Approximate values from a learned model for possibly hypothetical materials

ML-r2SCAN+rVV10 gives P42/ncm AuBr(001) on Pnma CuSbS2(001) (remark: this method failed a lab check) a work of separation of 0.2 J/m².